Estimates for ideal, clean interfaces

compound, method, remark, work of separation [J/m²]
PdCoO2 (0001) [R-3m] on top of Al (110) [Fm-3m], ML-r2SCAN+rVV10, -, 4.94
Pnma Co2Si(100) on P-1 Mg2V2O7(001), ML-r2SCAN+rVV10, this method failed a lab check: work of separation, 1.78
Ta3N5 (001) [Cmcm] on top of SnSe2 (0001) [P-3m1], ML-r2SCAN+rVV10, -, 0.56
NbO (110) [Pm-3m] on top of Sc2S3 (001) [Fddd], ML-r2SCAN+rVV10, this method failed a lab check: work of separation, 1.59
HfN (100) [Fm-3m] on top of Mo2N (100) [I4_1/amd], ML-r2SCAN+rVV10, -, 2.66
MgV2O6 (001) [C2/m] on top of SiGe (110) [F-43m], ML-r2SCAN+rVV10, -, 0.76
BaH2 (100) [Pnma] on top of PbTiO3 (100) [P4mm], ML-r2SCAN+rVV10, -, 1.86
P42/mnm RuIn3(001) on Fd-3m C(100), ML-r2SCAN+rVV10, -, 1.76